Compound  Symmetry  Case  Functional  Remark  Result
PbHf0.5Ti0.5O3/BaSn0.25Ti0.75O3 on PbSn0.5Ti0.5O3(001)  -  -  an ML model of a dielectric-dependent hybrid + SOC  this method failed a lab check  electron barrier from the first layer into the second -0.7 eV
Mn2Ag3Ge6Ir4  Pmmm  -  ML-DFT-r2SCAN  -  formation energy -0.2 eV/atom
monoclinic Ce2MnSe4  P2_1  neutral vacancy on the Se sublattice (VSe), Se-rich regime  ML-DFT-r2SCAN  -  formation energy 3.6 eV
Y0.5La0.5ScO3–Sr0.5Ba0.5TiO3 heterointerface on a (001) BaSn0.25Ti0.75O3 substrate  -  -  an ML model of a dielectric-dependent hybrid + SOC  this method failed a lab check  hole barrier from the first layer into the second -0.4 eV
Li6CuB4O10  P1  -  ML-DFT-r2SCAN  -  mean electron effective mass 26 m_e
In0.5Ga0.5As0.0625Sb0.9375/In0.9375Al0.0625As on InP(001)  -  -  ML-HSE06 + SOC  this method failed a lab check  hole barrier from the first layer into the second 0.9 eV
amorphous Y0.6Ge0.4O1.7 on GaN  -  -  ML-r2SCAN with hybrid band edges  a learned potential made the glass; this method failed a lab check  electron barrier 1.4 eV
orthorhombic NiB2(110) surface  Pmmn  -  an ML model of the study of adsorption in HSE06 (starting from r2SCAN's structures)  -  adsorption energy of H by HSE06 -0.7 eV